Ir3YPd8Sn4 (P4/mmm) / ML-r²SCAN / G-modulus 63 GPa
H12C12SN4O11 (#1) / ML-r²SCAN+rVV10 / G-modulus 9.3 GPa
La2RhGa3 (#8) / ML-r²SCAN / G-modulus 24.0 GPa
CuPtAsO6 (#163) / ML-r²SCAN / G-modulus 65 GPa